Rough figures, taken from calculations and perturbed at random

| crystal | symmetry | case | functional | remark | result |
|---|---|---|---|---|---|
| zinc-blende InP | - | single Si atom replacing In as a nearest neighbour of the Sn_In substitutional defect | approximate HSE06 | - | charge-neutral pair binding energy 0.04 eV |
| zinc-blende ZnSe | - | Ta atom at an interstitial site in the +2 charge state, unpaired electrons: 3 | approximate r2SCAN | If the spin changes on the way, to 1 unpaired electrons, the barrier in r2SCAN could be as low as 1.30 eV | kinetic barrier to long-range diffusion (in all three dimensions) 1.91 eV |
| bixbyite In2O3 | Ia-3 | substitutional Mo on the In site and substitutional Si on the In site side by side | approximate HSE06 | - | binding energy (positive if they attract) (Mo_In(+3) + Si_In(+1) → Mo_In–Si_In(+4)) -0.08 eV |
| monoclinic ZrO2 | - | nearest-neighbour configuration of one Sr atom in place of a host Zr atom and Si substituting for Zr | approximate HSE06 | - | energy released by the reaction Si_Zr(0) + Sr_Zr(-2) → Si_Zr–Sr_Zr(-2) 1.43 eV |